Learned estimates of DFT results for possibly hypothetical materials (not calculations)

| Crystal | Symmetry | Theory | Result |
|---|---|---|---|
| Co4CuNiF16 | I41/amd | ML-hybrid DFT (HSE06) | electronic permittivity 2.7 |
| amorphous Al24Se76 | - | an ML model of a learned potential | density 3.8 g/cm³ |